Machine-learning estimates, not calculations

h-BN, one Zr atom in place of a host B atom as a nearest neighbour of Ca on the B sublattice by ML-estimated HSE06 => binding energy of the complex formed via Ca_B(0) + Zr_B(+1) → Ca_B–Zr_B(+1) 1.24 eV
wurtzite GaN, 1NN complex of Si on the N sublattice with a single C atom replacing Ga by surrogate HSE06 => binding energy associated with C_Ga(+1) + Si_N(+3) → C_Ga–Si_N(+4) 2.58 eV
germanium, As on Ge's site next to Se on Ge's site by ML-estimated HSE06 => charge-neutral pair binding energy 0.42 eV
monoclinic HfO2, Al substituting for Hf immediately neighbouring an extra O atom between lattice sites by ML-HSE06 => energy released by the reaction Al_Hf(0) + O_i(+2) → Al_Hf–O_i(+2) 1.24 eV